Estimates from a network trained on simulations for real and hypothetical materials.

formula	symmetry	theory	result
VScO5	Cm	ML-r2SCAN+U and HSE06	elastic stiffness C12 57 GPa
manganese(II) bromide (MnBr2)	#164	ML-r2SCAN+U+rVV10 and HSE06	ionic part of the relative permittivity 3.5
Sr2Ca2GaF11	R3	ML-r2SCAN shifted to the HSE06 gap	refractive index at 589 nm 1.4
Ba2Th2Ge3	#199	ML-r2SCAN meta-GGA	volume 32 Å³/atom